ML estimates for real and hypothetical materials (not first-principles results).

(10-11)-oriented Sn3Te4 surface in R-3m by ML-RPBE → H adsorption energy (RPBE) 0.3 eV
(110)-oriented Y7Al2Te2 surface in Imm2 by an ML model of the study of adsorption in HSE06+D4 (starting from r2SCAN's structures) → ΔE_ads of C (HSE06-D4) 1.2 eV
Sc7Ni3 in P63mc, (10-10) surface by ML-BEEF-vdW, on RPBE's structures → adsorption energy ΔE_H calculated with the BEEF-vdW functional -1.0 eV
(011)-oriented Hf5Mo3O19 surface in P-1 by an ML model of the study of adsorption in HSE06+D4 (starting from r2SCAN's structures) → HSE06-D4 adsorption energy of NH3 -1.6 eV
CeYMnNiHg in C2/m, (401) surface by ML-DFT-r2SCAN → r²SCAN adsorption energy of OH -2.3 eV
(010)-oriented BaMg2N2 surface in Pccn by ML-RPBE → O adsorption energy (RPBE) -0.1 eV
RuGaY in Pmmm, (010) surface by ML-RPBE → C adsorption energy (RPBE) 2.1 eV
(221)-oriented Sc5Au4Zn surface in P4/mmm by an ML model of the study of adsorption in HSE06+D4 (starting from r2SCAN's structures) → ΔE_ads of S (HSE06-D4) -3.2 eV
CoZn3 in Pmm2, (101) surface by ML-RPBE → DFT-RPBE CO adsorption energy -1.3 eV
(30-1)-oriented YYb3O6 surface in P2_1/m by an ML model of the study of adsorption in HSE06 (starting from r2SCAN's structures) → E_ad of O using HSE06 2.4 eV
(01-15)-oriented BaZr4Se8 surface in R-3m by ML-DFT-r2SCAN → meta-GGA (r2SCAN) adsorption energy for *H 0.2 eV
Zr6Co2Rh in Immm, (110) surface by ML-DFT-r2SCAN → meta-GGA (r2SCAN) adsorption energy for *O -3.4 eV